Approximate values from a learned model for materials that may not exist (not simulated directly):

When tetragonal ZnRh9W2 in P4/mmm, No. 123 is calculated with ML-DFT-r2SCAN, the plasma frequency is 4.7 eV.
We ran ML-DFT-r2SCAN on tetragonal Zn2Sc5Si in P-4m2, No. 115 and found that its plasma frequency is 1.9 eV.
We ran ML-DFT-r2SCAN on rhombohedral RuInO3 in R3c, No. 161 and found that its plasma frequency is 1.2 eV.
We ran ML-DFT-r2SCAN on tetragonal ScZr9La5C6 in P42/mnm, No. 136 and found that its plasma frequency is 2.2 eV.